Bi3Sc8SeTe4 in R-3m
functional: ML-r2SCAN meta-GGA
minimum unscreened plasma energy over polarizations: 2.53 eV